Machine-learning estimates, not calculations

| Crystal | System | Method | Result |
|---|---|---|---|
| monoclinic HfO2 | Be substituting for Hf immediately neighbouring Ba on the Hf sublattice | ML-HSE06 | binding energy of the neutral pair 2.59 eV |
| zinc-blende CdTe | complex of an interstitial Na atom and Nb occupying one Cd site at nearest-neighbour separation | surrogate HSE06 | neutral complex dissociation energy 0.1 eV |